Estimates, from a fitted model

For each compound: ML-estimated elastic constant c11 [GPa]; ML-estimated melting point [K]; ML-estimated Debye temperature [K]; ML-estimated shear modulus [GPa]
Fe₀.₄Mn₀.₆ [Fm3̄m, no. 225] | 169, 1500, 440, 77
Mn₀.₈₉Fe₀.₁₁O | 214, 1800, 490, 54
MnCd₂TeO₆ | 220, 1500, 380, 54
EuClF [P4/nmm] | 98, 1300, 260, 26.9
W₀.₉₆Hf₀.₀₄Cl₅.₆₇ | 17.4, 470, 150, 7.0
KRbBr2 | 34.1, 920, 150, 7.1
Ti₀.₉Ta₀.₁C₀.₉₁ | 517, 3200, 840, 197
Ce₀.₂Er₀.₈Ru₄Sb₁₂ | 174, 1400, 260, 52
Li₉CaCo₂P₅ | 93, 1200, 450, 32.8
Sr₂ZnF₆ | 124, 1300, 350, 31.4
Ge₀.₀₅Ta₀.₉₅ | 285, 2700, 270, 76
W0.97Mo0.03 | 520, 3500, 390, 161
LaSn₁₂Ru₄ | 171, 1400, 260, 46.1
CsYF₄ | 78, 1200, 260, 19.4
Ti3Sn | 183, 1800, 300, 43.8
SbIF₁₂ | 19.5, 300, 190, 8.5
Rb₃NaCr₂O₈ | 56, 1100, 270, 15.3
K2NaScCl6 | 41.6, 930, 250, 11.7
LaInMo | 109, 1500, 200, 30.2
Si₂HoNi₂C | 260, 1700, 410, 78
Fe₀.₁₆Bi₁.₈₄O₃ [R3̄c, no. 167] | 105, 1100, 240, 29.8
Ni₂.₈₉Pt₀.₁₅Al₀.₈₈Ta₀.₀₈ | 245, 1600, 450, 83
Au₀.₃₂Pd₀.₆₈ | 225, 1600, 230, 44.0
Fe₀.₉₈Mg₀.₀₂CO₃ | 227, 1200, 520, 46.1